Task: estimate the ML-r²SCAN result for Sr2IrAl3 (space group P6_3/mmc, No. 194).
Answer: elastic constant C44 55.8 GPa

Q: What does ML-r²SCAN give for LaIrP (space group P63/mmc)?
A: The density is 9.8 g/cm^3.

Q: What does ML-r2SCAN+rVV10 give for Li5InTe3 (space group Cmcm, No. 63)?
A: The pressure coefficient of the band gap dE_g/dP is -75 meV/GPa.

Q: What does ML-r²SCAN give for Sc4RuPtGe2 (space group P-6m2, No. 187)?
A: The D(E_F) is 0.529 per eV per atom.

Task: estimate the ML-r²SCAN result for Sc3GeY2 (space group P-3m1, No. 164).
Answer: density 4.27 g/cm^3

Q: What does ML-r²SCAN give for Mo5Ru3Al2 (space group P4/mmm, No. 123)?
A: The dielectric loss factor ε″ at 633 nm wavelength is 34.5.

Q: What does ML-r2SCAN+rVV10 and r2SCAN give for Li2GeTe2S (space group Cmc2_1, No. 36)?
A: The maximum thickness-shear electromechanical coupling coefficient k² is 1.5 %.

Task: estimate the ML-r2SCAN+rVV10 with HSE06 band edges result for a chlorine dopant on a selenium site (Cl_Se) in Bi2Se3 (space group C2/m, No. 12) (in the growth that favours it most) (remark: further charges may be stable).
Answer: formation energy (charge 0, Fermi level at VBM) 0.33 eV

Task: estimate the ML-r²SCAN result for N5Zn (space group P4/mmm, No. 123).
Answer: absorption cross section per unit volume of a small sphere in water from 700 to 1350 nm 16.8 μm²/μm³

Q: What does ML-r²SCAN give for Cu2CdSe2 (space group R-3m)?
A: The A_U is 2.56.

Task: estimate the ML-r2SCAN+rVV10 result for a neutral vacant antimony site (Vac_Sb) in Al7GaSb8 (space group F-43m, No. 216) (Sb-rich).
Answer: Δμ_tot 1.01 μ_B

Q: What does ML-r2SCAN+U give for CuCoF3 (space group Pmma, No. 51)?
A: The average volume per atom is 12.3 Å^3/atom.